Surrogate-model predictions

## CaF2 in Fm-3m, substitutional Y on the Ca site and Zn substituting for Ca on neighbouring sites
surrogate HSE06 results
remark: shallow levels aren't counted
transition level above valence band (+1/-1): 7.63 eV

## rhombohedral perovskite lanthanum aluminum oxide, pair made of interstitial vanadium and La-site Ge
ML-predicted HSE06 results
remark: shallow levels aren't counted
E(0/+) - E_VBM: 3.48 eV

## α-quartz SiO2, Sn on Si's site next to Sn on Si's site
ML-predicted HSE06 results
remark: shallow levels aren't counted
transition level above valence band (0/-1): 5.94 eV

## SiC, Nb_C-V_C pair [0], 4H
ML-predicted r2SCAN results
energy barrier for diffusion (excluding formation): 4.98 eV

## CdTe, 0 state of Ge(Cd) diffusing via V(Cd), zinc-blende
ML-predicted r2SCAN results
migration energy: 1.8 eV

## monoclinic HfO2, Li at a Hf site next to an extra, interstitial H atom
ML-estimated HSE06 results
binding energy for Li_Hf(-3) + H_i(+1) → Li_Hf–H_i(-2): 1.64 eV

## Ge in Fd-3m, vacancy-assisted W on Ge sites (with V_Ge) in charge state 0, diamond-cubic
ML-predicted r2SCAN results
migration barrier: 1.78 eV

## GeO2, -2 state of interstitial Se, α-quartz
ML-predicted HSE06 results
energy barrier for diffusion (excluding formation): 0.61 eV